This document contains no calculations or measurements, only machine-learned estimates of what each named method would give. Some random noise has been added.

The ML-estimated HSE06 interstitial-to-cluster binding energy for the defect in Ge (Fd-3m) made by adding an interstitial Al atom to a monovacancy with one In substituted in its first shell (remark: all defects neutral) is 4.2 eV.
Within the ML-estimated HSE06 approximation, the binding energy (neutral pair relative to its separate neutral parts, positive if bound) for an interstitial Li atom as a nearest neighbour of substitutional Au on the Ge site in SiGe, ordered as zinc blende (the real alloy is random) takes the value about 1.5 eV.
With exchange and correlation described by ML-estimated HSE06, the pair binding strength (energy by which the neutral pair lies below its separate neutral constituents) for substitutional Sc on the Ge site as a nearest neighbour of substitutional Nb on the Si site in SiGe is 3.1 eV.
As for a defect pair in SiGe (F-43m) with the Au_i defect next to Ag substituting for Ge, the neutral binding energy (referenced to the two isolated neutral defects, positive if pairing is favoured) with ML-estimated HSE06 comes out at about 2.1 eV.
Applied to the Sr_Si substitutional defect and Re on a host lattice site side by side in silicon, ML-estimated HSE06 gives the neutral complex binding energy as about 2.36 eV.
Turning to a single As atom replacing Si next to Na substituting for Si in silicon (remark: all defects neutral), the ML-estimated HSE06 defect-defect binding energy amounts to 2.2 eV.
Next is Ta substituting for Si paired with substitutional Cr at nearest-neighbour distance in silicon, where ML-estimated HSE06 puts the pair stabilization energy (energy saved by combining two neutral defects into a neutral complex) at 2.4 eV.
If ML-estimated HSE06 is used for a single MgN3V defect in Si (Fd-3m), the resulting total association energy (energy released when the vacancy and all dopants come together, all species neutral) is 8.3 eV.
We consider F at an interstitial site held at the dopant-decorated vacancy CV in Si (Fd-3m), for which the ML-estimated HSE06 attachment energy (one extra neutral interstitial joining a neutral cluster, positive if bound) is about 2.9 eV.
Applied to one Ba atom in place of a host Si atom and the Pt_i defect in adjacent positions in the silicon lattice, ML-estimated HSE06 gives the pair dissociation energy (energy needed to split the neutral pair into isolated neutral defects) as about 2.5 eV.
As for a monovacancy with one In and three Te substituted in its first shell in germanium, the total binding energy (fully separated minus clustered, neutral charge states throughout) with ML-estimated HSE06 comes out at 7.8 eV.
With the ML-estimated HSE06 functional, the pair stabilization energy (energy saved by combining two neutral defects into a neutral complex) for the 1NN complex of a single O interstitial with a single Pd atom replacing Ge in SiGe, ordered as zinc blende (the real alloy is random) works out to 0.4 eV.
For the defect binding energy (pair and separate parts all uncharged, positive means bound) of a pair of adjacent defects in germanium comprising the Y_Ge substitutional defect and an interstitial Ti atom, ML-estimated HSE06 yields about 2.10 eV.
For interstitial Pd as a nearest neighbour of an extra Co atom between lattice sites in Ge (Fd-3m), we find the ML-estimated HSE06 neutral complex binding energy to be about 1.1 eV.
The association energy (energy released on pairing, with all species neutral) that ML-estimated HSE06 assigns to the 1NN complex of a single vacancy with interstitial Cr in Ge is 2.8 eV.
